# Neural-network predictions for known or invented materials (not calculations)

PtAgBi<sub>6</sub> (R-3, No. 148)
functional: ML-r2SCAN+rVV10
resistivity times mean free path along worst axis: 18 ×10⁻¹⁶ Ω m²

BaTe<sub>2</sub>Sb (C2/m, No. 12)
functional: ML-r2SCAN+rVV10
absorption of a small sphere in water (700 to 1350 nm): 5.5 μm²/μm³

Pd<sub>2</sub>GaSe<sub>6</sub> (C2/m, No. 12)
functional: ML-r2SCAN+rVV10
remark: probably metallic, and in good metals electrons carry most of the heat
minimum lattice thermal conductivity: 0.46 W/(m K)

Pb<sub>2</sub>O<sub>3</sub> (R-3m, No. 166)
functional: ML-r2SCAN+rVV10
elastic constant (C44): 28 GPa

La<sub>3</sub>TiNiSn (P6mm, No. 183)
functional: ML-r2SCAN meta-GGA
interband ε2 (1.5 eV): 25

KIn<sub>5</sub>S<sub>8</sub> (C2/m, No. 12)
functional: ML-r2SCAN shifted to the HSE06 gap
birefringence at 589 nm: 0.07

Ba<sub>2</sub>Ag<sub>3</sub>Zn<sub>4</sub>Sn (P-4m2, No. 115)
functional: ML-r2SCAN meta-GGA
Debye temperature: 161 K

CaRhSi<sub>2</sub> (Cmcm, No. 63)
functional: ML-r2SCAN+rVV10
elastic constant (C12): 70 GPa